formula & space group & functional & DOS(EF) [per eV per atom] \\
\hline
AgIrZn4 & C2/m & ML-DFT-r2SCAN & 0.270 \\